Estimates for ideal, clean interfaces

formula, functional, work of separation W_sep [J/m²]
Ta₃B₂ (110) [P4/mbm] on Ag₃Sn (001) [Pmmn], surrogate r2SCAN+rVV10, 3